Crystal & Method & Remark & Threshold-voltage change (ΔV_TH) [V] \\
\hline
amorphous SiO2–HfO2 dielectric stack incorporating a layer of Mo–Ta–O with cation fractions of 75% Mo and 25% Ta & ML-r2SCAN & a learned potential made the glass; this method failed a lab check; the HfO2 is largely crystalline & -0.265 \\